{"formula": "Ca6Sb2PN", "sg": "P21/c, No. 14", "xc": "ML-r2SCAN+rVV10", "average electron effective mass [mₑ]": 0.5}
{"formula": "Ga12Cs6Si11Se18S27", "sg": "P2, No. 3", "xc": "ML-r2SCAN+rVV10", "average electron effective mass [mₑ]": 1.3}
{"formula": "Ga7Nb7BaO29", "sg": "C2/m, No. 12", "xc": "ML-DFT-r2SCAN", "average electron effective mass [mₑ]": 4}
{"formula": "RbNdTe2", "sg": "R-3m", "xc": "ML-r2SCAN+rVV10", "average electron effective mass [mₑ]": 0.5}
{"formula": "BeBa2Ge2O7", "sg": "P-421m, No. 113", "xc": "ML-DFT-r2SCAN", "average electron effective mass [mₑ]": 0.5}
{"formula": "Mo2O11P2", "sg": "P21/m, No. 11", "xc": "ML-DFT-r2SCAN", "average electron effective mass [mₑ]": 5}
{"formula": "VGaPbO5", "sg": "C2/c, No. 15", "xc": "ML-DFT-r2SCAN", "average electron effective mass [mₑ]": 3}
{"formula": "Sr2NpGePBr7", "sg": "P21/c", "xc": "ML-r2SCAN+rVV10", "average electron effective mass [mₑ]": 14}
{"formula": "ThCu6O8", "sg": "Fm-3m, No. 225", "xc": "ML-DFT-r2SCAN", "average electron effective mass [mₑ]": 1.8}
{"formula": "Ca2PBr", "sg": "R-3m, No. 166", "xc": "ML-r2SCAN+rVV10", "average electron effective mass [mₑ]": 0.5}
{"formula": "PbBa3F8", "sg": "I4/mmm, No. 139", "xc": "ML-DFT-r2SCAN", "average electron effective mass [mₑ]": 1.1}
{"formula": "InNd3Se6", "sg": "P21212, No. 18", "xc": "ML-r2SCAN+rVV10", "average electron effective mass [mₑ]": 0.4}